Estimates, from a fitted model

# ML-estimated total thermal conductivity [W/(m K)]; ML-estimated thermal expansion coefficient [10⁻⁶/K]
CuIrSeO | 3.6 9.7
Na3MgCl5 | 1.9 33.4
Co4GdBi3O10 | 1.5 10.7
V2ZnSe6 | 2.0 15.2
Rb3S4 | 0.9 32.3
NiSnP | 21 12.1
Al0.57Ga0.43As | 17 5.2
Immm Cs2PdSe2 | 1.0 26.2
ScGaO3 | 12 8.0
KLi5Se3 | 3.6 28.0
AgBS4Zr | 1.2 9.3
Sb0.25As0.75 | 3.8 13.1
SnCl4 | 1.3 28.6
AsFMgSr | 3.2 17.1
CrSnTe3 | 1.2 12.7
In3AsSe3 | 1.5 9.1